Machine-learning estimates, not calculations

compound & functional & remark & interface separation energy [J m⁻²] \\
\hline
hexagonal MoN(112̄0) on a B2 NdHg(110) substrate & estimated r2SCAN+rVV10 & - & 2.99 \\
α-Al(110) on a monoclinic Al₂O₃(100) substrate & estimated r2SCAN+rVV10 & this method failed a lab check: work of separation & 0.45 \\